ML-r2SCAN+rVV10 with HSE06 band edges gives the cubic SrF2(111)/cubic BeSe(110) heterojunction a valence offset (film less substrate) of -4.9 eV.

ML-r2SCAN+rVV10 with HSE06 band edges predicts that the cubic SrF2(110)/post-perovskite CaPtO3(011) heterojunction has a valence offset (film less substrate) of -3.3 eV.

ML-r2SCAN+rVV10 with HSE06 band edges predicts that Pnma Sb2Se3(100) on P63/mmc Na3As(0001) has a valence offset (film less substrate) of -1.0 eV.

ML-r2SCAN+rVV10 with HSE06 band edges gives Fm-3m LiF(100) on R-3m RbErO2(0001) (remark: 4f levels left out) a valence offset (film less substrate) of -7.0 eV.

ML-r2SCAN+rVV10 with HSE06 band edges predicts that Pnnm OsP2(101) on Pnnm FeAs2(101), fit 2 has a valence offset (film less substrate) of 0.1 eV.

ML-r2SCAN+rVV10 with HSE06 band edges gives the anti-Ruddlesden-Popper Ca4P2O(001)/tetragonal Bi2OS2(001) heterojunction a valence offset (film less substrate) of 0.6 eV.

ML-r2SCAN+rVV10 with HSE06 band edges predicts that the monoclinic ZrO2(110)/α-B6O(0001) heterojunction has a valence offset (film less substrate) of -1.6 eV.

ML-r2SCAN+rVV10 with HSE06 band edges gives the orthorhombic GeSe(100)/perovskite YScO3(001) heterojunction, lattice match 2 a valence offset (film less substrate) of 2.5 eV.

ML-r2SCAN+rVV10 with HSE06 band edges predicts that the cubic SrO(100)/hexagonal AlN(11-20) heterojunction has a valence offset (film less substrate) of -1.4 eV.

ML-r2SCAN+rVV10 with HSE06 band edges gives the matlockite-type PbBrF(001)/orthorhombic OsP2(010) heterojunction a valence offset (film less substrate) of -1.6 eV.

ML-r2SCAN+rVV10 with HSE06 band edges gives the rhombohedral KErS2(10-14)/cubic ZnAl2O4(100) heterojunction (remark: 4f levels left out) a valence offset (film less substrate) of 2.1 eV.

ML-r2SCAN+rVV10 with HSE06 band edges gives P42/mnm NiF2(101) on Fd-3m Si(110), fit 4 a valence offset (film less substrate) of -3.2 eV.